Compound & Space group & System & Functional & Surface energy [J m-2] \\
\hline
As5AlSb & P4/mmm & (001) surface & ML-r²SCAN & 0.18 \\
Ta11Ir4 & P42/mnm & (310) surface & ML-r²SCAN & 3.09 \\
AgZnTlTe3 & I-42d & (105) surface & ML-r²SCAN & 0.27 \\
Si2Te & Pmmn & (001) surface & ML-r2SCAN+rVV10 & 0.17 \\